Estimates, from a fitted model

For each compound: ML-estimated Debye temperature θ_D [K]; ML-estimated volume per atom V₀ [Å^3]; ML-estimated bulk modulus B [gigapascals]
DySeF: 277 20.6 74
Ba2MnH6: 293 14.51 37.0
Ag$_2$InYb: 183 21.0 72
PrK0.384Na0.016Te2: 161 34.6 33.9
YbAs$_{12}$Os$_4$: 329 18.06 144
LuPd2Ge: 237 17.05 134
TaGaSe2: 197 21.0 52
ZrP1.48S0.52: 478 17.28 134
HoPt$_{0.68}$Zn$_{1.32}$: 238 19.32 97
Y$_3$Er$_5$O$_{12}$: 419 14.69 149
Ti$_{0.0617}$Zr$_{0.1852}$Hf$_{0.75}$Mo$_{0.003}$N$_{0.97}$: 464 11.56 258
Rb$_4$Nb$_2$S$_{11}$: 186 27.8 17.7
Al$_{1.044}$Ni$_{0.8769}$Pd$_{0.0271}$Pt$_{0.048}$: 471 12.51 160
CePd0.0097Cu0.9603As2: 271 20.1 85
La2Ru5Si4: 365 17.15 138
ScTa$_9$Re$_6$Si$_{10}$Pt$_2$: 343 15.17 247
BaMgO$_5$Y$_2$: 460 13.98 124
ordered Li$_2$GeAs$_{1.5}$Sb$_{0.5}$: 272 21.1 38.2
RbLiVF7: 259 14.47 18.6
LuBr$_3$ [R$\bar{3}$]: 136 33.0 16.4
Mo$_{3.09}$Re$_{1.91}$Si$_3$: 384 14.00 260
LuBPt$_4$ [F$\bar{4}$3m]: 254 15.19 221
S$_{0.69}$Mo$_{0.31}$: 303 17.92 51
Nb$_{0.8}$Ni$_{0.94}$Pt$_{0.06}$Sb: 315 18.31 131